ML estimates for materials that may not exist (not calculations).

The point defect V_N in rhombohedral Y₂Si₃N₆ (R-3c, no. 167) was studied in ML-DD-RSH-CAM (remark: further charges may be stable), where its charge-state transition level (1+/0) referenced to the VBM equals 3.82 eV. The point defect Ca_Ga in cubic ordered In₀.₇₅Ga₀.₂₅P (P-43m, no. 215) was studied in ML-r2SCAN with HSE06 band edges (remark: further charges may be stable), where its charge-state transition level (1+/0) referenced to the VBM equals 0.01 eV. The point defect Siᵢ in cubic BaSiS₃ (Pm-3m, no. 221) was studied in ML-HSE06 (remark: further charges may be stable), where its charge-state transition level (1+/0) referenced to the VBM equals 1.11 eV. Within ML-HSE06, the point defect V_As in triclinic Ce₂Ba₇Si₂As₁₀ (P1, no. 1) (remark: further charges may be stable) is found to have a charge-state transition level (1+/0) referenced to the VBM of 0.92 eV.